# Neural-network predictions for real and hypothetical materials

## Mg₂Pd (I4/mcm)
ML-PBEsol + SOC results
bulk resistivity at room temperature: 8.4 micro-ohm cm

## Nb₃S₆Si (P6₃22)
ML-PBEsol + SOC results
bulk resistivity at room temperature: 65 micro-ohm cm

## As₁₂Pd₁₆Y₅Zr₃ (C2/m)
ML-PBEsol results
bulk resistivity at room temperature: 133 micro-ohm cm

## NiRuZr (P6̄2m)
ML-PBEsol + SOC results
bulk resistivity at room temperature: 53 micro-ohm cm

## NiPtO2 (R-3m)
ML-r2SCAN results
bulk resistivity at room temperature: 5.4 micro-ohm cm

## NiSi₂Zr (Cmcm)
ML-r2SCAN results
bulk resistivity at room temperature: 23.4 micro-ohm cm

## BCCuNi₂ (P3̄m1)
ML-r2SCAN results
bulk resistivity at room temperature: 20.2 micro-ohm cm

## Ge₂Hf₃ (P4/mbm)
ML-PBEsol results
bulk resistivity at room temperature: 39.1 micro-ohm cm

## Cu₂Ni₃W (Pmc2₁)
ML-r2SCAN results
bulk resistivity at room temperature: 19.7 micro-ohm cm

## B₄Co₄Sr₃ (Immm)
ML-r2SCAN results
bulk resistivity at room temperature: 41.7 micro-ohm cm

## Ba₃PdPtSn₉ (I4mm)
ML-r2SCAN results
bulk resistivity at room temperature: 36.5 micro-ohm cm

## CoIn₈Mg₂ (P4/mmm)
ML-r2SCAN results
bulk resistivity at room temperature: 19.8 micro-ohm cm

## Ru₅Ti₄V (I4/m)
ML-r2SCAN results
bulk resistivity at room temperature: 11.3 micro-ohm cm

## Hf₂PdSn₃ (P2₁2₁2)
ML-r2SCAN results
bulk resistivity at room temperature: 50 micro-ohm cm

## Co₂Ho₃Si₄ (C2/m)
ML-r2SCAN results
bulk resistivity at room temperature: 51 micro-ohm cm

## Cu₂LaNi (R3m)
ML-PBEsol results
bulk resistivity at room temperature: 22.2 micro-ohm cm